InP(100)/Ir interface
functional: ML-r2SCAN
interfacial energy σ: 0.5 J/m²